ML-r2SCAN+rVV10 with HSE06 band edges gives Sr vacancy in SrBiS3 (space group P212121) (in the growth that favours it most) (remark: further charges may be stable) a formation energy with Fermi level in mid gap of 1.16 eV.